Estimated by a model fitted to DFT

D03 LaMg3(100)/cubic Fe3O4(100); surrogate r²SCAN+rVV10; work of separation 2.25 J/m²